ML estimates for real and hypothetical materials (not calculations)

[ML-r2SCAN] Rh in the Ti matrix (T = 550 K): free energy of segregation to grain boundaries = -0.51 eV